Estimated by a model fitted to DFT

When a complex of Ag at the Al position and Cd at the Al position in 2H-AlN is calculated with surrogate HSE, the pair binding energy (> 0 is attractive) for (Ag_Al-Cd_Al)′′ formed from Ag_Al′ + Cd_Al′ is -0.27 eV.
When a complex of In at the Zr position and interstitial Cl in monoclinic ZrO2 (No. 14) is calculated with surrogate HSE, the pair binding energy (> 0 is attractive) for neutral pair from neutral constituents is 2.42 eV.